Predictions of a model fitted to DFT for possibly hypothetical materials

AlZn$_{6}$AgIr$_{2}$ [R$\bar{3}$m] / ML-r2SCAN+rVV10 / cohesive energy: 3.4 eV/atom
SnZnLi$_{2}$S$_{4}$ [P$\bar{4}$2m] / ML-r2SCAN meta-GGA / cohesive energy: 3.5 eV/atom
Pd$_{28}$In$_{3}$Cr$_{2}$Zn$_{3}$Zr$_{2}$ [Fmmm] / ML-r2SCAN meta-GGA / cohesive energy: 4.3 eV/atom
Li2Mg3BeAl2S8 [P1] / ML-r2SCAN+rVV10 / cohesive energy: 4.3 eV/atom
Ag$_{3}$GaRb$_{2}$Sb$_{2}$P$_{45}$ [C222$_{1}$] / ML-r2SCAN+rVV10 / cohesive energy: 3.4 eV/atom
MnTa2F12 [R-3] / ML-r2SCAN+rVV10 / cohesive energy: 5.5 eV/atom
SnPd$_{2}$Ba$_{2}$ [Fdd2] / ML-r2SCAN+rVV10 / cohesive energy: 4.1 eV/atom
Nb$_{3}$TlAsRuO$_{12}$ [I4] / ML-r2SCAN meta-GGA / cohesive energy: 5.7 eV/atom
Ni$_{13}$ReCu$_{4}$Mn$_{7}$ [Imm2] / ML-r2SCAN meta-GGA / cohesive energy: 4.4 eV/atom
Nb$_{14}$YZr [Cmmm] / ML-r2SCAN meta-GGA / cohesive energy: 6.2 eV/atom
Hf$_{2}$YCsTe$_{6}$ [Cmc2$_{1}$] / ML-r2SCAN+rVV10 / cohesive energy: 4.6 eV/atom
RhMnTi$_{4}$ [P4/mmm] / ML-r2SCAN meta-GGA / cohesive energy: 4.9 eV/atom
GeTiN [P3m1] / ML-r2SCAN meta-GGA / cohesive energy: 5.4 eV/atom
Ca3PdBi3 [R3c] / ML-r2SCAN meta-GGA / cohesive energy: 3.3 eV/atom
NiReTh [Imma] / ML-r2SCAN meta-GGA / cohesive energy: 6.3 eV/atom
Y$_{2}$Ba$_{2}$Ge$_{9}$Se$_{14}$ [P$\bar{4}$2$_{1}$m] / ML-r2SCAN meta-GGA / cohesive energy: 4.0 eV/atom